Estimated by a model fitted to DFT

ML-estimated hybrid DFT (HSE06) run on 4H-carborundum, pair made of a substitutional titanium impurity at the silicon site and a substitutional vanadium impurity at the silicon site (remark: shallow levels aren't counted) finished: (0/-1) acceptor level above the valence band = 1.99 eV